Surrogate-model predictions.

Sc2Rh4GaGe3 (scandium rhodium gallium germanide) [P-4m2] by ML-r2SCAN → plasma frequency 3.96 eV
ZrC [Fm-3m], (100) surface by ML-r2SCAN → adsorption energy of H by r2SCAN -0.66 eV
TlYS2 (thallium yttrium sulfide) [Cmcm] by ML-r²SCAN+rVV10 (remark: without LO-TO splitting) → highest zone-center phonon frequency 297 cm-1
Na2ZrTe3 (sodium zirconium telluride) [C2/c] by ML-G0W0 with spin-orbit coupling → estimated band gap 1.35 eV
Sc4CGe3 [R-3m] by ML-r2SCAN → bulk modulus 99 GPa
MgSnTi(PO4)3 [P-3m1] by ML-PBEsol+U → electronic permittivity 3.09
a-HfO2/BaNi interface by ML-r2SCAN (remark: a learned potential made the glass) → unrelaxed work of separation 2.15 J/m²
glassy ZrO2–TiO2–La2O3 (51.6 mol% ZrO2, 43.2 mol% TiO2, 5.3 mol% La2O3) by ML-r²SCAN+rVV10 (remark: a learned potential made the glass) → density 5.01 g/cm³
Rb2AuPO4 [Cc], Se at the P position (Se_P) by ML-DD-RSH-CAM (remark: further charges may be stable) → transition level above valence band (+1/0) 3.13 eV
glassy Ge18Te23Se59 (at.%) by ML-r²SCAN+rVV10 (remark: a learned potential made the glass) → density 4.58 g/cm³
TlNa2F6 (thallium sodium fluoride) [C2/m], Tl vacancy hopping, path: the easiest by ML-r²SCAN on a learned potential's paths → migration barrier 1.42 eV
tetragonal Ta2B(211) covered by matlockite-type BaHCl(001) by ML-r²SCAN+rVV10 (remark: this method failed a lab check) → work of separation 0.90 J/m²